Output of a DFT surrogate for real and hypothetical materials:

(Sm,Li)Ox-inserted amorphous SiO2/HfO2 (inserted cations: 75% Sm, 25% Li) was studied in ML-r²SCAN (remark: a learned potential made the glass; this method failed a lab check; the HfO2 is largely crystalline), where its threshold voltage shift equals -0.640 V. (Sr,Y)Ox-inserted amorphous SiO2/HfO2 (inserted cations: 50% Sr, 50% Y) was studied in ML-r²SCAN (remark: a learned potential made the glass; this method failed a lab check; the HfO2 is largely crystalline), where its threshold voltage shift equals -0.839 V. (Sr,U)Ox-inserted amorphous SiO2/HfO2 (inserted cations: 50% Sr, 50% U) was studied in ML-r²SCAN (remark: a learned potential made the glass; this method failed a lab check; the HfO2 is largely crystalline), where its threshold voltage shift equals -0.481 V. Within ML-r²SCAN, (La,Yb)Ox-inserted amorphous SiO2/HfO2 (inserted cations: 50% La, 50% Yb) (remark: a learned potential made the glass; this method failed a lab check; the HfO2 is largely crystalline) is found to have a threshold voltage shift of -0.468 V. Within ML-r²SCAN, amorphous SiO2/HfO2 with an oxide layer of 75% Tb and 25% B (remark: a learned potential made the glass; this method failed a lab check; the HfO2 is largely crystalline) is found to have a threshold voltage shift of -0.330 V. Within ML-r²SCAN, (Li,Tm)Ox-inserted amorphous SiO2/HfO2 (inserted cations: 50% Li, 50% Tm) (remark: a learned potential made the glass; this method failed a lab check; the HfO2 is largely crystalline) is found to have a threshold voltage shift of -0.640 V. amorphous SiO2/HfO2 with an oxide layer of 75% Y and 25% Al was studied in ML-r²SCAN (remark: a learned potential made the glass; this method failed a lab check; the HfO2 is largely crystalline), where its threshold voltage shift equals -0.288 V. an amorphous SiO2/HfO2 stack with an oxide layer whose cations are 50% gallium and 50% indium at a combined areal density of 10.9×10¹⁴ cm⁻² was studied in ML-r²SCAN (remark: a learned potential made the glass; this method failed a lab check; the HfO2 is largely crystalline), where its threshold voltage shift equals -0.037 V. (Ag,Rb)Ox-inserted amorphous SiO2/HfO2 (inserted cations: 75% Ag, 25% Rb) was studied in ML-r²SCAN (remark: a learned potential made the glass; this method failed a lab check; the HfO2 is largely crystalline), where its threshold voltage shift equals -1.287 V. Within ML-r²SCAN, (Ta,Sc)Ox-inserted amorphous SiO2/HfO2 (inserted cations: 50% Ta, 50% Sc) (remark: a learned potential made the glass; this method failed a lab check; the HfO2 is largely crystalline) is found to have a threshold voltage shift of -0.095 V. (Bi,Ca)Ox-inserted amorphous SiO2/HfO2 (inserted cations: 50% Bi, 50% Ca) was studied in ML-r²SCAN (remark: a learned potential made the glass; this method failed a lab check; the HfO2 is largely crystalline), where its threshold voltage shift equals -0.878 V. (Gd,Mg)Ox-inserted amorphous SiO2/HfO2 (inserted cations: 75% Gd, 25% Mg) was studied in ML-r²SCAN (remark: a learned potential made the glass; this method failed a lab check; the HfO2 is largely crystalline), where its threshold voltage shift equals -0.439 V. (Al,Sr)Ox-inserted amorphous SiO2/HfO2 (inserted cations: 75% Al, 25% Sr) was studied in ML-r²SCAN (remark: a learned potential made the glass; this method failed a lab check; the HfO2 is largely crystalline), where its threshold voltage shift equals -0.286 V. Within ML-r²SCAN, amorphous SiO2/HfO2 with an oxide layer of 50% Ge and 50% Li (remark: a learned potential made the glass; this method failed a lab check; the HfO2 is largely crystalline) is found to have a threshold voltage shift of -0.546 V. Within ML-r²SCAN, (Na,B)Ox-inserted amorphous SiO2/HfO2 (inserted cations: 75% Na, 25% B) (remark: a learned potential made the glass; this method failed a lab check; the HfO2 is largely crystalline) is found to have a threshold voltage shift of -1.374 V. amorphous SiO2/HfO2 with an oxide layer of 75% Ho and 25% B was studied in ML-r²SCAN (remark: a learned potential made the glass; this method failed a lab check; the HfO2 is largely crystalline), where its threshold voltage shift equals -0.279 V. amorphous SiO2/HfO2 with an oxide layer of 50% Ba and 50% Te was studied in ML-r²SCAN (remark: a learned potential made the glass; this method failed a lab check; the HfO2 is largely crystalline), where its threshold voltage shift equals -1.040 V. (Sn,Ce)Ox-inserted amorphous SiO2/HfO2 (inserted cations: 75% Sn, 25% Ce) was studied in ML-r²SCAN (remark: a learned potential made the glass; this method failed a lab check; the HfO2 is largely crystalline), where its threshold voltage shift equals -0.168 V. (Sm,Sc)Ox-inserted amorphous SiO2/HfO2 (inserted cations: 75% Sm, 25% Sc) was studied in ML-r²SCAN (remark: a learned potential made the glass; this method failed a lab check; the HfO2 is largely crystalline), where its threshold voltage shift equals -0.424 V. Within ML-r²SCAN, amorphous SiO2/HfO2 with an oxide layer of 50% Lu and 50% Ho, at 10.9×10¹⁴ cations/cm² (remark: a learned potential made the glass; this method failed a lab check; the HfO2 is largely crystalline) is found to have a threshold voltage shift of -0.285 V. Within ML-r²SCAN, amorphous SiO2/HfO2 with an oxide layer of Th (remark: a learned potential made the glass; this method failed a lab check; the HfO2 is largely crystalline) is found to have a threshold voltage shift of -0.413 V. the amorphous SiO2/HfO2 interface with 10.9×10¹⁴ germanium atoms per cm² added as an oxide layer was studied in ML-r²SCAN (remark: a learned potential made the glass; this method failed a lab check; the HfO2 is largely crystalline), where its threshold voltage shift equals -0.060 V. Within ML-r²SCAN, (Ag,In)Ox-inserted amorphous SiO2/HfO2 (inserted cations: 75% Ag, 25% In) (remark: a learned potential made the glass; this method failed a lab check; the HfO2 is largely crystalline) is found to have a threshold voltage shift of -0.812 V. Within ML-r²SCAN, (Na,V)Ox-inserted amorphous SiO2/HfO2 (inserted cations: 75% Na, 25% V) (remark: a learned potential made the glass; this method failed a lab check; the HfO2 is largely crystalline) is found to have a threshold voltage shift of -1.340 V.